Surrogate-model predictions

| Formula | Method | Work of separation per unit area [J m⁻²] |
|---|---|---|
| M-LiTa$_{3}$O$_{8}$(110)/β-PbF$_{2}$(110) interface | estimated r2SCAN+rVV10 | 0.22 |